Ba$_2$Sm$_2$ZrW$_4$O$_{12}$ (space group No. 123) by ML-r2SCAN+U → electron mass m* in the basal (ab) plane 0.66 mₑ
Na$_9$Li$_6$Cr$_{10}$Ag$_5$O$_{40}$ (space group No. 164) by ML-DFT-r2SCAN → electron mass m* in the basal (ab) plane 10.9 mₑ